Machine-learning estimates, not calculations

formula	functional	remark	W_sep [J/m^2]
hexagonal CrSi₂ (101̄0)/orthorhombic BaCu₂Se₂ (001) interface	ML-r²SCAN+rVV10	-	2.7
cubic Laves phase YNi₂ (100)/fcc Pb (100) interface	ML-r²SCAN+rVV10	-	2.1
cubic CoAl (100)/δ-Ni₂Si (100) interface	ML-r²SCAN+rVV10	-	5.2
cubic YIr₂ (100)/cubic SrO (100) interface	ML-r²SCAN+rVV10	this method failed a lab check: work of separation	1.8
trigonal MgBr₂ (0001)/rhombohedral Al₆Ge₅ (112̄0) interface	ML-r²SCAN+rVV10	-	0.2
Sc (0001)/Ti-terminated 211 MAX-structured Ti₂SC (0001) interface	ML-r²SCAN+rVV10	this method has passed no lab check, and failed one on pairs that react	3.4
face-centered cubic Ag (110)/rhombohedral RbHoSe₂ (112̄0) interface	ML-r²SCAN+rVV10	this method failed a lab check: work of separation	0.9
cubic SrTl (100)/tetragonal Ba₂CaWO₆ (110) interface	ML-r²SCAN+rVV10	this method failed a lab check: work of separation	2
MAX-phase Ti₂AlN (0001)/rhombohedral B (101̄1) interface	ML-r²SCAN+rVV10	this method failed a lab check: work of separation	5.6
C15 LuIr₂ (110)/MAX-phase Ti₂AlN (0001) interface	ML-r²SCAN+rVV10	-	5.3
face-centered cubic Ag (100)/cubic InP (111)B interface	ML-r²SCAN+rVV10	this method failed a lab check: work of separation	1.4
I4/m Ti5Se4(100) on P-3m1 SnSe2(0001)	ML-r²SCAN+rVV10	this method failed a lab check: work of separation	0.5